Machine-learning estimates, not calculations

[ML-estimated r2SCAN+rVV10] K2Te(111)/Ba3V2O8(0001): interfacial work of separation = 0.73 J/m²
[ML-estimated r2SCAN+rVV10] tetragonal BaTiO3(100)/Ba2ZrS4(101): interfacial work of separation = 0.83 J/m²